Estimated by a model fitted to DFT

| Formula | Method | Remark | Work of separation [J/m²] |
|---|---|---|---|
| Co2Si-type Ni2Ge (001)/orthorhombic CaNb2O4 (010) interface | ML-predicted r²SCAN+rVV10 | this method failed a lab check: work of separation | 1.51 |
| face-centered cubic Pd (111)/rhombohedral Fe2O3 (0001) interface | ML-predicted r²SCAN+rVV10 | this method failed a lab check: work of separation | 2.08 |
| La (001) in contact with B2O3 (01−11) | ML-predicted r²SCAN+rVV10 | this method failed a lab check: a work of adhesion's change between two substrates | 0.86 |